crystal & space group & method & minimum unscreened ħω_p over polarizations [eV] \\
\hline
BaAg5In & P21/c & ML-DFT (r2SCAN) & 3.26 \\
Ga2Cu2Sn3 & Cmcm & ML-DFT (r2SCAN) & 5.13 \\
Mn$_{8}$Ca$_{6}$Sr$_{2}$O$_{23}$ & Pmm2, No. 25 & ML-r²SCAN+U & 1.72 \\
AuLa$_{6}$Ni & P4/mmm, No. 123 & ML-DFT (r2SCAN) & 2.72 \\
Sr5Mg5Al10Tl3Ge2 & Imm2 & ML-DFT (r2SCAN) & 1.77 \\
SnFeSc$_{2}$Si & C2/m, No. 12 & ML-DFT (r2SCAN) & 1.39 \\
Ga$_{2}$In$_{4}$Y$_{3}$ & C2/m, No. 12 & ML-DFT (r2SCAN) & 3.29 \\
Cu$_{3}$CdS$_{3}$ & Pmma, No. 51 & ML-DFT (r2SCAN) & 1.22 \\
uranium rhodium carbide U3RhC4 & Immm & ML-DFT (r2SCAN) & 1.34 \\
Rh$_{12}$Sn$_{2}$In$_{14}$Mg$_{4}$YLa$_{7}$ & P3m1, No. 156 & ML-DFT (r2SCAN) & 1.87 \\
Ag$_{2}$VTa & P4/mmm, No. 123 & ML-DFT (r2SCAN) & 3.11 \\
Au$_{3}$W$_{5}$Rh$_{3}$Ru$_{3}$Ta$_{4}$ & P6/mmm, No. 191 & ML-DFT (r2SCAN) & 2.12 \\
V$_{9}$Cr$_{2}$Si$_{2}$MoW & C2/m, No. 12 & ML-DFT (r2SCAN) & 2.68 \\
Pr$_{4}$COSe$_{2}$ & P$\bar{6}$2m, No. 189 & ML-DFT (r2SCAN) & 2.39 \\
BiCuMn & Cmce, No. 64 & ML-DFT (r2SCAN) & 2.12 \\
CuYSb$_{2}$ & Cmcm, No. 63 & ML-DFT (r2SCAN) & 1.83 \\
Tl$_{3}$AgBa & I4mm, No. 107 & ML-DFT (r2SCAN) & 3.76 \\
Al$_{2}$InNi$_{5}$ & Cmmm, No. 65 & ML-DFT (r2SCAN) & 3.51 \\
Ba$_{4}$Ge$_{4}$Mo$_{3}$Ru$_{4}$N$_{6}$ & C2/m, No. 12 & ML-DFT (r2SCAN) & 0.78 \\
B3 Cu1 Ga4 Na2 & P-4m2 & ML-DFT (r2SCAN) & 2.21 \\
Zn$_{7}$AgBa$_{2}$ & P$\bar{4}$m2, No. 115 & ML-DFT (r2SCAN) & 3.70 \\
Zn$_{2}$YSe & Cmcm, No. 63 & ML-DFT (r2SCAN) & 2.31 \\
CuCa$_{2}$Ge$_{3}$ & Fmmm, No. 69 & ML-DFT (r2SCAN) & 1.71 \\
In$_{8}$Ni$_{4}$La & I4/mmm, No. 139 & ML-DFT (r2SCAN) & 3.67 \\